Ga7GeTcSi7O28 (P1)
functional: ML-DFT-r2SCAN
static relative permittivity: 7.9

amorphous Y-doped WO₃ (17 cation % Y)
functional: ML-r²SCAN+rVV10
remark: a learned potential made the glass
Young's modulus (Y): 39.6 GPa

LaYPt2 (Amm2)
functional: ML-DFT-r2SCAN
bare plasma frequency ω_pl: 4.63 eV

Ag₂MnSnS₄ (I4̄2m, no. 121), Hᵢ defect, at the defect's most favorable μ limit
functional: ML-r²SCAN+rVV10 with HSE06 band edges
remark: further charges may be stable
midgap formation energy: 1.23 eV

Al₀.₉₃₇₅In₀.₀₆₂₅N/Ga₀.₃₁₂₅Al₀.₆₈₇₅N heterojunction on a (0001) Al₀.₄₃₇₅Ga₀.₅₆₂₅N substrate
functional: ML-HSE06 + spin-orbit coupling
remark: this method failed a lab check
barrier height for electrons going from the first layer to the second layer: -0.13 eV

amorphous Si–La–Y–O–N (21.6 at.% Si, 10.6 at.% La, 7.1 at.% Y, 43.2 at.% O and 17.6 at.% N)
functional: ML-DFT-r2SCAN
remark: a learned potential made the glass
energy of formation per atom: -2.74 eV atom⁻¹

Ga₀.₅In₀.₅As/In₀.₁₂₅Ga₀.₈₇₅As₀.₄₃₇₅Sb₀.₅₆₂₅ heterojunction on a (001) InP substrate
functional: ML-HSE06 + spin-orbit coupling
remark: this method failed a lab check
barrier height for electrons going from the first layer to the second layer: 0.42 eV

TaPtTe₅ bilayer
functional: ML-r²SCAN+rVV10
remark: this method failed a lab check
interfacial work of separation: 0.348 J/m²